| Formula | Symmetry | Theory | Enthalpy of formation [eV atom⁻¹] |
|---|---|---|---|
| CoAu$_2$Te$_2$ | Ibam | ML-DFT-r2SCAN | 0.03 |
| La2Cu2O5 | P-1 | ML-DFT-r2SCAN | -2.37 |
| Ru$_6$In | P$\bar{3}$m1 | ML-DFT-r2SCAN | 0.10 |
| AlCoZn$_{11}$ | C2/m | ML-DFT-r2SCAN | 0.00 |
| Ca$_7$CdGa$_{16}$S$_{16}$Se$_{16}$ | P2 | ML-HSEsol | -1.14 |
| Mg$_2$In$_4$Ga$_3$Al | P$\bar{4}$m2 | ML-DFT-r2SCAN | 0.01 |
| Ba$_{10}$In$_3$Sb$_6$As$_2$ | P$\bar{1}$ | ML-r2SCAN+rVV10 | -1.14 |
| Sr$_2$Ag | I4/mcm | ML-DFT-r2SCAN | -0.16 |
| ScAlCr$_2$O$_6$ | R3 | ML-r2SCAN+U | -2.99 |
| Ra4Mg3SbF19 | Pm | ML-DFT-r2SCAN | -3.71 |
| Sr$_2$Tm$_3$Sc$_3$Zn$_2$Ga$_5$ | P$\bar{6}$m2 | ML-DFT-r2SCAN | -0.51 |
| Ba$_4$Ga$_2$O$_7$ | P2$_1$/c | ML-r2SCAN+rVV10 | -2.74 |
| Be2Y2MgHfZr3O8 | P3m1 | ML-DFT-r2SCAN | -2.81 |
| BiOS | P$\bar{4}$2$_1$c | ML-DFT-r2SCAN | -0.84 |
| K$_2$MoO$_4$ | Fd$\bar{3}$m | ML-r2SCAN+U | -2.20 |
| Te$_4$I$_2$O$_{11}$ | C2/c | ML-r2SCANh | -0.77 |
| AgGaO(SeO4) | C2/c | ML-DFT-r2SCAN | -0.97 |
| LaLiSnSe$_3$ | Cmcm | ML-r2SCAN+rVV10 | -1.41 |
| La$_{13}$Pu$_{14}$Al$_2$N$_{22}$ | I4/mmm | ML-DFT-PBEsol | -1.25 |
| C$_{15}$H$_{19}$AgBrP$_3$I | P$\bar{1}$ | ML-r2SCAN+rVV10 | -0.08 |
| SrDyAlO$_4$ | I4mm | ML-DFT-r2SCAN | -3.52 |
| Ti6VTe2 | P-62m | ML-DFT-r2SCAN | -0.33 |
| ScAlSiO$_5$ | P2$_1$/c | ML-r2SCAN+rVV10 | -3.41 |
| Zr$_2$SiN | P6$_3$/mmc | ML-DFT-r2SCAN | -1.25 |
| Ca2Mg2Cd2NiO7 | R-3m | ML-DFT-r2SCAN | -2.26 |
| NaTiNbO$_5$ | I4/mmm | ML-DFT-r2SCAN | -2.92 |
| Nb$_3$O$_4$N | P2$_1$/m | ML-DFT-r2SCAN | -2.35 |
| RhBeSi | P-62m | ML-DFT-r2SCAN | -0.55 |
| Mo$_3$Si$_5$B | Cmcm | ML-DFT-r2SCAN | -0.36 |
| Ca2MnIr3Si4 | P-4m2 | ML-DFT-r2SCAN | -0.81 |
| C$_{11}$H$_{11}$Fe$_2$NO$_7$Se$_2$ | P$\bar{1}$ | ML-r2SCAN+rVV10 | -0.42 |
| La$_3$MnInPd$_{19}$ | P2/m | ML-DFT-r2SCAN | -0.56 |